Estimates, from a fitted model

For each compound: ML-estimated band gap [eV]; ML-estimated bulk modulus K [gigapascals]; ML-estimated Debye temperature [kelvins]
BaMnGeS₄ 2.9 37.2 250
Rb₂OsCl₆ 1.8 15.3 140
BeAg₂PbS₄ 1.6 58 220
CsSm₀.₄Nd₀.₆GeSe₄ 2.2 22.1 160
Cs₂LiBi₀.₈Sb₀.₂Br₆ 2.6 15.6 130
CsLaSiS₄ 4.0 24.3 210
As₁.₉₈P₀.₀₂S₃ 2.6 14.1 200
Al2S2Se 3.6 36.3 320
Gd₀.₉₈Fe₀.₉Ba₀.₁O₃ 2.3 181 460
KB₀.₀₁Dy₀.₉₉Mo₂O₈ 3.7 56 300
Sr2Sn0.9Ge0.1Se2S2 2.2 36.5 220
NaFePb2O6 1.6 127 340
ZnGeO₂ 3.1 66 330
ZnP₁.₈₄Ge₀.₁₆ (space group No. 14) 1.6 71 410
AgScSe₂ 1.3 61 220
Cs₂Sn₀.₉₉Tl₀.₀₁I₅.₉₇ 1.3 10.4 98
GeTe₀.₉₅Se₀.₀₅ 0.66 36.3 210
V₂Tl₄S₁₁ 1.5 23.9 170
YbN₂SbS₈ 1.9 17.9 200
SrCaMgP₂ 2.0 49.8 370
Si₀.₉₅Mn₀.₀₅Sb 0.8 49.5 250
Ba₅(AlSe₄)₂ 3.0 37.1 200
Sr₂SnH₂O₅ 4.5 77 390
Sn₀.₀₄Pb₀.₉₆Se 0.16 52 170